Estimated by a model fitted to DFT

With ML-estimated r2SCAN+rVV10, we obtain for a tetragonal W5Si3(100)/cubic Ca3PN(110) junction (remark: this method failed a lab check: work of separation) a work of separation of 2.44 J/m². With ML-estimated r2SCAN+rVV10, we obtain for a hexagonal Ni3N(0001)/cubic CaF2(111) junction (remark: this method failed a lab check: work of separation) a work of separation of 0.61 J/m². Calculations on I4/mcm TiSb2(110) on P4/mmm CoPt(001) with ML-estimated r2SCAN+rVV10 yield a work of separation of 3.4 J/m². Calculations on Cmcm NiB(111) on Pmmn Cu3Al(001) with ML-estimated r2SCAN+rVV10 yield a work of separation of 2.78 J/m². Calculations on the interface between Pd(001) and Zr-terminated CaZrO3(010) with ML-estimated r2SCAN+rVV10 (remark: this method failed a lab check: a work of adhesion's change between two substrates) yield a work of separation of 1.57 J/m². Calculations on an orthorhombic Zn2SnO4(101) [spinel (111)]/trigonal MgCl2(0001) junction with ML-estimated r2SCAN+rVV10 yield a work of separation of 0.38 J/m². With ML-estimated r2SCAN+rVV10, we obtain for I4/m Nb5Se4(100) on Pm-3m ScAl3(110) a work of separation of 1.25 J/m². With ML-estimated r2SCAN+rVV10, we obtain for Fm-3m Cu(111) on P-3m1 AgScSe2(10-12) (remark: this method failed a lab check: work of separation) a work of separation of 1.4 J/m². With ML-estimated r2SCAN+rVV10, we obtain for Fm-3m NiSi2(111) on Fm-3m CdF2(111) (remark: this method failed a lab check: work of separation) a work of separation of 0.77 J/m². Calculations on a GaSe(0001) (P-6m2)/cubic Mg2Si(111) junction with ML-estimated r2SCAN+rVV10 yield a work of separation of 0.36 J/m². Calculations on a tetragonal Nb4O5(100)/cubic HoTl(110) junction with ML-estimated r2SCAN+rVV10 yield a work of separation of 2.96 J/m². Calculations on a tetragonal Ta2Se(001)/cubic TiC(100) junction with ML-estimated r2SCAN+rVV10 yield a work of separation of 0.52 J/m².